tetragonal K1 Mn3 Rh8 [P4/mmm] by ML-DFT (r2SCAN) → bulk resistivity at room temperature 34.2 μΩ cm
non-crystalline In-K-Si-O (cation ratio In:K:Si = 58:24:18) by ML-r2SCAN+rVV10 (remark: a learned potential made the glass) → formation energy per atom -2.11 eV/atom
amorphous SiO2/HfO2 with a mixed-oxide dipole layer (75% Y, 25% Al) by ML-DFT (r2SCAN) (remark: a learned potential made the glass; this method failed a lab check; the HfO2 is largely crystalline) → ΔVt -0.288 V
Fm-3m Li2S(111) on P63/mmc CuScO2(10-10) by ML-r2SCAN+rVV10 (remark: this method failed a lab check) → ideal work of separation (W_sep) 0.54 J/m²
amorphous iron-boron-carbon (73 at.% Fe, 21 at.% B and 6 at.% C) by ML-DFT (r2SCAN) (remark: a learned potential made the glass) → formation energy per atom 0.07 eV/atom
Cmcm InBr (110) on Ia-3 Lu2O3 (110) by ML-r2SCAN+rVV10 with HSE06 band edges → valence band lineup (film measured from the substrate) 2.79 eV
orthorhombic Hg2 N3 Ta1 (010) [Fddd] by ML-DFT (r2SCAN) → specific surface energy 0.50 J/m²
InSbO4 [P-1] by ML-r2SCAN+U (remark: without LO-TO splitting) → highest Γ-point phonon frequency 769 cm⁻¹
Ga2Ge7 [P-6m2], neutral Ge vacancy, Ge-rich by ML-DFT (r2SCAN) → defect formation energy 1.88 eV
CaLa2PdO6 [P21/c], (001) surface by an ML model of the study of adsorption in HSE06 (starting from r2SCAN's structures) → NH3 adsorption energy (HSE06) -1.25 eV
Fm-3m NaI (100) on Cmcm Ta3N5 (110) by ML-r2SCAN+rVV10 with HSE06 band edges → valence band lineup (film measured from the substrate) -0.25 eV
Mg (0001)/WO3 (010) interface by ML-r2SCAN+rVV10 (remark: this method failed a lab check) → separation work 2.16 J/m²
La3Th8SiTe3As2Ir3 [C2/m] by ML-r2SCAN+rVV10 → predicted band gap Eg 0.00 eV
orthorhombic Bi1 Cs4 Fe1 O6 [Amm2] by ML-r2SCAN+U → effective hole mass 9.6 m_0
CuAu (101)/LaScO3 (100) interface by ML-r2SCAN+rVV10 with HSE06 band edges → Schottky barrier height for electrons 2.77 eV
orthorhombic As1 Ni1 Sb1 (120) [Pmn21] by ML-r2SCAN+rVV10 → vacuum work function 4.78 eV
amorphous Nb0.7Si0.3O1.71P0.43 on GaN by ML-r2SCAN with hybrid band edges (remark: a learned potential made the glass; this method failed a lab check) → conduction band lineup (insulator measured from the semiconductor) 1.50 eV
Sb (0001)/Ti5Si3 (10−10) interface by ML-r2SCAN+rVV10 (remark: this method failed a lab check) → separation work 1.42 J/m²
triclinic F1 Na1 O4 S1 Zn1 [P-1] by ML-r2SCAN+U and HSE06 → low-frequency dielectric constant 7.6
Cd3ZnO4 [Pmn21], V on Cd's site by ML-r2SCAN with HSE06 band edges (remark: further charges may be stable) → (+1/0) CTL above the VBM 1.53 eV
Tutton's salt Tl2Co(SO4)2·6H2O by ML-r2SCAN+U → shear elastic modulus 9.1 GPa
monoclinic Br4 Cl8 Cs4 Mg3 Zn1 [P21/m] by ML-r2SCAN+rVV10 → effective hole mass 3.8 m_0
Pb6CaTi(BO3)6 [R-3] by ML-r2SCAN+rVV10 → B0 56 GPa
Pnma SrZnO2 (001) on P3221 SiO2 (10-10) by ML-r2SCAN+rVV10 with HSE06 band edges → valence band lineup (film measured from the substrate) 1.98 eV
F-43m GaSb (110) contacted by I41/amd Sn (101) by ML-r2SCAN+rVV10 with HSE06 band edges (remark: this method failed a lab check) → Schottky barrier height for electrons 0.60 eV
Cs2CrSe4 [Pnma] by ML-r2SCAN+U → B0 14.5 GPa
orthorhombic Ag1 S4 Ta1 Zn1 [Pna21], V_{Ag} by ML-r2SCAN with HSE06 band edges (remark: further charges may be stable) → (0/-1) CTL above the VBM 0.30 eV
hexagonal Ba10 Sb3 Te3 [P-62m] by ML-r2SCAN+rVV10 → Drude plasma energy ħΩ_p 1.10 eV
La3Pd4Ga7 [C2/m], (112) surface by ML-r2SCAN+rVV10 → specific surface energy 1.23 J/m²
orthorhombic Ce21 Pr1 Pt12 [Aem2] by ML-DFT (r2SCAN) → shear elastic modulus 18.5 GPa
tetragonal Ba1 La2 Mn1 Se5 [I4/mcm] by ML-r2SCAN+rVV10 and PBEsol+U → high-frequency dielectric constant ε∞ 8.2
monoclinic As1 Cd2 Hf2 P3 [C2], V_{P} by ML-DD-RSH-CAM (remark: further charges may be stable) → (0/-1) CTL above the VBM 1.30 eV